According to ML-r2SCAN+rVV10, F-43m InAs(110) deposited on I-42m Cu2WS4(001) (remark: this method failed a lab check) has a work of separation of 0.23 J/m².
At the ML-HSE06+SOC level, GaAs0.1875Sb0.8125/InP0.8125Sb0.1875 on InP0.8125Sb0.1875(110) (remark: this method failed a lab check) shows a hole barrier from the first layer into the second of 0.62 eV.
At the ML-HSE06 level, the (0001) surface of ZnIrF6 [R-3] (from the bulk band edges) shows an ionization energy of 9.68 eV.
At the ML-r2SCAN+rVV10 level, AuRhMg3 (023) [Cmcm, no. 63] shows a work function of 3.90 eV.
At the ML-r2SCAN, from the Fermi surface level, CoTi8Sc2Si3 [C2/m, no. 12] shows a mean plasma frequency of 1.75 eV.
According to ML-r2SCAN+rVV10, Sc2CaF8 (103) [I-42m, no. 121] has an ionization energy of 9.29 eV.
According to ML-r2SCAN, W5Si3 on a GaN(10-10) substrate has an interface energy of 1.83 J/m².
At the ML-r2SCAN level, CuTh2B10 [Pbam, no. 55] shows a bulk modulus of 203 GPa.
At the ML-r2SCAN level, MnFe3 [P63/mmc] shows a plasma frequency of 3.63 eV.
According to ML-HSE06, Tl3SiTe3 [P-1, no. 2] has a predicted band gap of 1.38 eV.
At the ML-r2SCAN level, CuNi2Co (11-21) [P-6m2, no. 187] shows a work function of 4.80 eV.
According to ML-r2SCAN, Ni2HfMg4Si [R-3m, no. 166] has a bulk modulus of 84 GPa.
According to ML-r2SCAN, quasi-harmonic to first order, Co2NdP2 [P-3m1, no. 164] has a mean linear thermal expansion at 300 K by r2SCAN of 10.1 10⁻⁶/K.
According to ML-HSE06+SOC, the GaAs0.1875P0.25Sb0.5625–GaAs0.6875Sb0.3125 heterointerface, coherently strained to (110)-oriented ZnSe (remark: this method failed a lab check) has an electron barrier from the first layer into the second of -0.03 eV.
According to ML-r2SCAN with hybrid band edges, GaSb covered by a-PTaO5 (remark: a learned potential made the glass; this method failed a lab check) has an electron barrier of 1.64 eV.
At the ML-r2SCAN level, Zr5Mn16Nb15W4 [P-31m] shows a phonon-limited resistivity at 300 K of 93 μΩ cm.
At the ML-r2SCAN+rVV10 with HSE06 band edges level, I4/mmm Na4OI2(001) on P-3m1 CaMg2Bi2(0001) shows a valence offset (film less substrate) of -2.86 eV.
According to ML-r2SCAN+rVV10, Al7ScP8 [P3m1, no. 156] has a formation energy of -0.78 eV/atom.
According to ML-r2SCAN+rVV10 with HSE06 band edges, lithium on the beryllium site in BeCd3Te4 [I-42m, no. 121] (remark: further charges may be stable) has a transition level above valence band (0/-1) of 0.07 eV.
According to ML-r2SCAN+rVV10, a stack of two LuOI monolayers (remark: this method failed a lab check) has a work of separation of 0.265 J/m².
According to ML-PBEsol, MnFeCo2 [P4/mmm, no. 123] has a phonon-limited resistivity at 300 K of 9.5 μΩ cm.
At the ML-r2SCAN+rVV10 with HSE06 band edges level, magnesium on the aluminum site in AlYSr2S5 [R3, no. 146] (growth conditions most conducive to defect formation) (remark: further charges may be stable) shows a formation energy with Fermi level in mid gap of -0.02 eV.
At the ML-HSE06+SOC level, the GaSb–GaAs0.0625Sb0.9375 heterointerface, coherently strained to (001)-oriented Zn0.03Cd0.97S (remark: this method failed a lab check) shows an electron barrier from the first layer into the second of -0.04 eV.
At the ML-r2SCAN+rVV10 level, P42/nmc Zn3P2(001) deposited on F-43m HfPdSn(100) (remark: this method failed a lab check) shows a work of separation of 1.64 J/m².